MgZrCu6SnRh in Pnma, No. 62 by ML-DFT (r2SCAN) => spin polarisation of current 4 %
Mg6AlIn8GaNi in C2/c, No. 15 by ML-DFT (r2SCAN) => reflectance (550 nm) 81 %